{"compound": "Pm-3m KZnF3(100) on Pm-3m SrTiO3(110)", "method": "ML-r²SCAN+rVV10", "remark": "this method failed a lab check", "work of separation (WoS) [J m-2]": 1.24}
{"compound": "Re (10-10) (P63/mmc) on top of Ba3SnO (100) (Pm-3m)", "method": "ML-r²SCAN+rVV10", "remark": "this method failed a lab check", "work of separation (WoS) [J m-2]": 2.24}
{"compound": "HfO2 (110) (Pca21) on top of Cu3Al (100) (Pmmn)", "method": "ML-r²SCAN+rVV10", "remark": "this method failed a lab check", "work of separation (WoS) [J m-2]": 1.67}
{"compound": "Cu2CdSnTe4 (101) (I-42m) on top of AlN (11-20) (P63mc)", "method": "ML-r²SCAN+rVV10", "remark": "this method failed a lab check", "work of separation (WoS) [J m-2]": 0.79}